ML estimates (not simulated directly):

NiRhPdGa (F-43m)
functional: ML-r²SCAN
absorptive part of the interband relative permittivity at 1.25 eV: 31.6

orthorhombic CaNi2SbAs2Pt2 (Amm2)
functional: ML-r²SCAN
absorptive part of the interband relative permittivity at 1.25 eV: 22.6

orthorhombic intermetallic IrRhGa3 (Cmcm)
functional: ML-r²SCAN
absorptive part of the interband relative permittivity at 1.25 eV: 18.2

tetragonal intermetallic CaSc4Pd5 (P4/mmm)
functional: ML-r²SCAN
absorptive part of the interband relative permittivity at 1.25 eV: 15.4

tetragonal barium magnesium germanide BaMgGe (P4/nmm)
functional: ML-r²SCAN
absorptive part of the interband relative permittivity at 1.25 eV: 5.22

Ag4Ga (I41md)
functional: ML-r²SCAN
absorptive part of the interband relative permittivity at 1.25 eV: 24.2

CaGe3Mo3Ir10 (P4/nmm)
functional: ML-r²SCAN
absorptive part of the interband relative permittivity at 1.25 eV: 38.3

tetragonal intermetallic Zr3Ti3Zn3Ni13 (P4mm)
functional: ML-r²SCAN
absorptive part of the interband relative permittivity at 1.25 eV: 29.1

tetragonal calcium palladium iridium silicide CaPdIrSi2 (I-4m2)
functional: ML-r²SCAN
absorptive part of the interband relative permittivity at 1.25 eV: 27.6

tetragonal intermetallic Sc2PdCu4Ga3 (P-4m2)
functional: ML-r²SCAN
absorptive part of the interband relative permittivity at 1.25 eV: 24.1

cubic intermetallic Ca2RuAl (Fm-3m)
functional: ML-r²SCAN
absorptive part of the interband relative permittivity at 1.25 eV: 19.9

hexagonal Ru4GeC2S (P-6m2)
functional: ML-r²SCAN
absorptive part of the interband relative permittivity at 1.25 eV: 29.0

cubic intermetallic Sr2LaScAu4 (Fm-3m)
functional: ML-r²SCAN
absorptive part of the interband relative permittivity at 1.25 eV: 9.8

Sr3Ni2Ge3OsRh (P63/mmc)
functional: ML-r²SCAN
absorptive part of the interband relative permittivity at 1.25 eV: 20.7

hexagonal CoFe9GaMn5Mg6 (P-62m)
functional: ML-r²SCAN
absorptive part of the interband relative permittivity at 1.25 eV: 27.3

tetragonal Cu5Zn2Ge4As10 (P4/mmm)
functional: ML-r2SCAN+rVV10
absorptive part of the interband relative permittivity at 1.25 eV: 13.9

tetragonal intermetallic Sc2Zn2Al (P4/mbm)
functional: ML-r²SCAN
absorptive part of the interband relative permittivity at 1.25 eV: 25.9

orthorhombic scandium nickel silicide Sc2NiSi3 (Amm2)
functional: ML-r²SCAN
absorptive part of the interband relative permittivity at 1.25 eV: 23.8

trigonal bismuth copper selenide Bi4CuSe7 (P-3m1)
functional: ML-r2SCAN+rVV10
absorptive part of the interband relative permittivity at 1.25 eV: 5.02

monoclinic AlY6Te3Se2 (C2/m)
functional: ML-r2SCAN+rVV10
absorptive part of the interband relative permittivity at 1.25 eV: 10.4

Li3PdGa3 (C2/m)
functional: ML-r²SCAN
absorptive part of the interband relative permittivity at 1.25 eV: 24.9

rhombohedral Y2Sc2As2IrPd (R-3m)
functional: ML-r²SCAN
absorptive part of the interband relative permittivity at 1.25 eV: 14.2

orthorhombic strontium calcium tantalum arsenide SrCa2TaAs4 (Pnma)
functional: ML-r2SCAN+rVV10
absorptive part of the interband relative permittivity at 1.25 eV: 5.19

tetragonal zirconium manganese ruthenium boride Zr2MnRu5B2 (P4/mbm)
functional: ML-r²SCAN
absorptive part of the interband relative permittivity at 1.25 eV: 25.9